Estimates from a network trained on simulations for real and hypothetical materials (not first-principles results).

Li$_{9}$BeMoW$_{3}$Cl$_{3}$O$_{16}$ (P4/nmm), for T = 300 K by ML-DFT-r2SCAN -> mode-heat-capacity-weighted average anharmonic linewidth as a percentage of frequency 4.45
K$_{2}$Rh$_{3}$Se$_{6}$ (C2/m) by ML-r²SCAN+rVV10 -> cohesion energy 3.98 eV atom⁻¹